Surrogate-model predictions

I4/mmm NbPd3(001) on Fd-3m LaRh2(111)
functional: ML-r2SCAN+rVV10
work of separation: 3.37 J m-2

Pnnm RuSb2(110) covered by F-43m ScPdSb(110)
functional: ML-r2SCAN+rVV10
work of separation: 1.62 J m-2